Values estimated by a neural network for known or invented materials (not first-principles results)

1. bilayer LuI3: ML-r2SCAN+rVV10 (remark: this method failed a lab check) reversible work of separation per unit interface area 0.18 J/m2
2. CaI2 (2L): ML-r2SCAN+rVV10 (remark: this method failed a lab check) reversible work of separation per unit interface area 0.16 J/m2
3. SnSb2Te4 (2L): ML-r2SCAN+rVV10 (remark: this method failed a lab check) reversible work of separation per unit interface area 0.33 J/m2
4. SO2 (2L): ML-r2SCAN+rVV10 (remark: this method failed a lab check) reversible work of separation per unit interface area 0.19 J/m2
5. HfNI (2L): ML-r2SCAN+rVV10 (remark: this method failed a lab check) reversible work of separation per unit interface area 0.28 J/m2
6. MgFe2Se4 (2L): ML-r2SCAN+rVV10 (remark: this method failed a lab check) reversible work of separation per unit interface area 0.32 J/m2
7. bilayer CoC2N2S2: ML-r2SCAN+rVV10 (remark: this method failed a lab check) reversible work of separation per unit interface area 0.22 J/m2
8. ZrTiS4 (2L): ML-r2SCAN+rVV10 (remark: this method failed a lab check) reversible work of separation per unit interface area 0.30 J/m2
9. KC2H3O3 (2L): ML-r2SCAN+rVV10 (remark: this method failed a lab check) reversible work of separation per unit interface area 0.22 J/m2
10. AlSe (2L): ML-r2SCAN+rVV10 (remark: this method failed a lab check) reversible work of separation per unit interface area 0.22 J/m2
11. ZnAl2Se4 (2L): ML-r2SCAN+rVV10 (remark: this method failed a lab check) reversible work of separation per unit interface area 0.32 J/m2
12. Ni2TlSe3 (2L): ML-r2SCAN+rVV10 (remark: this method failed a lab check) reversible work of separation per unit interface area 0.44 J/m2
13. bilayer CaHCl: ML-r2SCAN+rVV10 (remark: this method failed a lab check) reversible work of separation per unit interface area 0.36 J/m2
14. InTeAs (2L): ML-r2SCAN+rVV10 (remark: this method failed a lab check) reversible work of separation per unit interface area 0.28 J/m2
15. 2L-La2SnI2 (SG 166): ML-r2SCAN+rVV10 (remark: this method failed a lab check) reversible work of separation per unit interface area 0.20 J/m2
16. Pt2GaSe3 (2L): ML-r2SCAN+rVV10 (remark: this method failed a lab check) reversible work of separation per unit interface area 0.50 J/m2
17. VI2 (2L): ML-r2SCAN+rVV10 (remark: this method failed a lab check) reversible work of separation per unit interface area 0.21 J/m2
18. HfGeO4 (2L): ML-r2SCAN+rVV10 (remark: this method failed a lab check) reversible work of separation per unit interface area 0.41 J/m2
19. FePSe3 (2L): ML-r2SCAN+rVV10 (remark: this method failed a lab check) reversible work of separation per unit interface area 0.28 J/m2
20. NaTaBr6 (2L): ML-r2SCAN+rVV10 (remark: this method failed a lab check) reversible work of separation per unit interface area 0.22 J/m2
21. GeI2 (2L): ML-r2SCAN+rVV10 (remark: this method failed a lab check) reversible work of separation per unit interface area 0.20 J/m2
22. Ni2SbSe2 (2L): ML-r2SCAN+rVV10 (remark: this method failed a lab check) reversible work of separation per unit interface area 0.49 J/m2
23. ScAs (2L): ML-r2SCAN+rVV10 (remark: this method failed a lab check) reversible work of separation per unit interface area 0.37 J/m2
24. ClTeSe (2L): ML-r2SCAN+rVV10 (remark: this method failed a lab check) reversible work of separation per unit interface area 0.28 J/m2